# Properties predicted by machine learning for known or invented materials (not calculations)

[ML-r2SCAN+rVV10 with HSE06 band edges] CuInS2 (101) with a CdF2 (111) overlayer: VBO (CdF2 − CuInS2) = -3.99 eV
[ML-r2SCAN+rVV10] Zn3As2Se6 (I-43m): me* = 0.96 m₀
[ML-r2SCAN+rVV10 with HSE06 band edges] BaSrTi2O6 (100) [perovskite (110)] with a LaYO3 (100) overlayer: VBO (LaYO3 − BaSrTi2O6) = -0.28 eV
[ML-r2SCAN+rVV10] RbCl (100)/NaF (100) (remark: this method failed a lab check): work of separation = 0.21 J/m2
[ML-r2SCAN] Co2La2Ge (Cmmm, No. 65), (010) slab: energy of adsorption of H2O (r²SCAN meta-GGA) = -0.68 eV
[ML-r2SCANh] K2Au2P2Se6 (P63mc): ε_inf = 5.49
[ML-r2SCAN+rVV10] HfC (100)/Ca3BiN (100) (remark: this method failed a lab check): work of separation = 1.22 J/m2
[ML-HSE06] BaLa3Y2ScHfO12 (P1): ε_inf = 4.06
[ML-r2SCAN] CuLaCaGe (C2/c, No. 15): heat of formation = -0.54 eV per atom
[ML-r2SCAN with HSE06 band edges] CuAlCl4 (P-42c), Mg on Cu's site, in the growth that favours it most (remark: further charges may be stable): defect formation energy at mid-gap = 2.19 eV
[ML-r2SCAN] MgGa10O16 (R3m): total (electronic + ionic) dielectric constant = 10.8
[ML-r2SCAN+rVV10] Pt (111)/MgO (100), coincidence cell 2 (remark: this method failed a lab check): work of separation = 0.99 J/m2
[ML-r2SCAN] non-crystalline Ge25Sb19Se56 (at.%) (remark: a learned potential made the glass): ε(0) = 19.1
[ML-r2SCAN] GdCrOS2 (C2/m), (001) surface: surface energy γ = 1.01 J/m2
[ML-r2SCAN with HSE06 band edges] MgBi2O4 (P42/mbc), F on O's site (remark: further charges may be stable): (+/0) defect level above the top of the valence band = 3.12 eV
[ML-r2SCAN] Nb3Ge2 (P4/mbm, No. 127), (100) slab: surface energy γ = 1.90 J/m2